Surrogate-model predictions

Within surrogate HSE06, Pd migration by the vacancy mechanism in Ge (space group Fd-3m) (diamond-cubic, on Ge's site, paired with a vacancy of Ge, charge 0) is found to have a long-range migration barrier of 0.98 eV.
Within surrogate HSE06, the C interstitial adjacent to Si on the Zn sublattice in wurtzite ZnO is found to have a pair binding energy at total charge +2 of 0.3 eV.
Within ML-HSE06, the Ge_Si-Nb_Si complex in α-quartz SiO2 is found to have a binding energy associated with Ge_Si(0) + Nb_Si(+1) → Ge_Si–Nb_Si(+1) of 0 eV.
Within estimated HSE06, a complex of Ta on the Ga sublattice and the V_O defect at nearest-neighbour separation in monoclinic Ga2O3 (remark: shallow levels aren't counted) is found to have a transition level above valence band (+1/0) of 3.66 eV.
The nearest-neighbour pair of In substituting for Al and one Si atom in place of a host O atom in alpha-Al2O3 was studied in estimated HSE06 (remark: shallow levels aren't counted), where its transition level below conduction band (-2/-4) equals 0.03 eV.
The nearest-neighbour pair of interstitial K and Li occupying one Al site in zinc-blende AlAs was studied in surrogate HSE06, where its binding energy (Fermi level at mid-gap) equals 1.09 eV.
Mg atom at an interstitial site in charge state +2 in SiC (space group P63mc) (4H) was studied in ML-predicted r2SCAN, where its kinetic barrier to long-range diffusion equals 2.36 eV.
Within ML-estimated HSE06, an interstitial F atom next to La substituting for In in InGaZnO4 (space group P2/m) (an ordered alloy) (remark: shallow levels aren't counted) is found to have a +1/0 level, VBM-referenced of 0.47 eV.
Within ML-estimated HSE06, a copper interstitial paired with a manganese interstitial in bulk hexagonal BN is found to have a binding energy (positive if they attract) (Cu_i(+1) + Mn_i(+1) → Cu_i–Mn_i(+2)) of -0.5 eV.
Within estimated HSE06, an extra, interstitial C atom beside substitutional Si on the Ga sublattice in α-GaN is found to have a E_B (neutral) of 1.28 eV.
Within ML-estimated HSE06, iodine in place of one selenium atom next to lithium substituting for zinc in cubic ZnSe is found to have a binding energy (Fermi level at mid-gap) of 0.66 eV.
Within ML-estimated HSE06, interstitial N beside Si replacing a Be atom in wurtzite BeO (remark: shallow levels aren't counted) is found to have a ε(+1/-1) measured down from the conduction band edge of 3.23 eV.
The nearest-neighbour configuration of Mg at a site normally held by Zr and the S_O substitutional defect in monoclinic ZrO2 was studied in estimated HSE06, where its pair binding energy for a Fermi level at the conduction band's bottom equals 0.72 eV.
A Be interstitial beside a Ga_O substitution in cubic Y2O3 was studied in estimated HSE06, where its binding energy (positive if they attract) (Ga_O(+1) + Be_i(+2) → Ga_O–Be_i(+3)) equals 0.02 eV.
Within ML-estimated HSE06, the nearest-neighbour pair of one N atom in place of a host O atom and a single Ni atom replacing Hf in monoclinic HfO2 is found to have a fixed-charge binding energy for N_O(+3) + Ni_Hf(0) → N_O–Ni_Hf(+3) of 3.27 eV.
Within ML-HSE06, Sc hopping via vacancies in ZnS (space group F-43m) (zinc-blende, on Zn's site, paired with a vacancy of Zn, charge -1) is found to have a migration barrier of 1.57 eV.